AgNbO3/SrHf0.75Sn0.25O3 on NdGaO3(001)
functional: an ML model of a dielectric-dependent hybrid+SOC
remark: this method failed a lab check
valence band offset (AgNbO3 relative to SrHf0.75Sn0.25O3): 1.4 eV

Co2H23C22N15 [P-1, triclinic]
functional: ML-r2SCAN+rVV10
CBM effective mass: 21 m₀